# Properties predicted by machine learning for known or invented materials

Mg2SeO5 (I4mm, No. 107) by ML-HSE -> predicted energy gap 3.92 eV
KNb0.5Sb0.5O3/KTa0.5Sb0.5O3 heterostructure on Y0.5Bi0.5ScO3(001) by an ML model of a dielectric-dependent hybrid+SOC (remark: this method failed a lab check) -> conduction band offset of the second layer with respect to the first layer 0.43 eV
Ca2ScInS5 (Cmc21, No. 36) by ML-r²SCAN -> ε∞ 5.99
InGaAs (93.75% In)/AlAsSb (50% Sb) heterostructure on InP(001) by ML-HSE06+SOC (remark: this method failed a lab check) -> valence band offset of the first layer with respect to the second layer 0.16 eV
ZnS(001)–TaIr interface by ML-r²SCAN -> interface energy E_int 1.25 J m⁻²
ordered Mg0.5Zn0.5O (P-4m2, No. 115), single Mg ↔ Zn site swap, charge: 0 by ML-r2SCAN+rVV10 -> formation energy of a pair of neighbouring anti-site defects 0.04 eV
bilayer Ta2CrSe6 by ML-r2SCAN+rVV10 (remark: this method failed a lab check) -> ideal work of separation 0.339 J m⁻²
SrBi2Ta2O9 (strontium bismuth tantalate) (Cmc21, No. 36), vacancy on the oxygen sublattice (V_O) by ML-r2SCAN with HSE06 band edges (remark: further charges may be stable) -> transition level ε(+/0) measured from the VBM 3.84 eV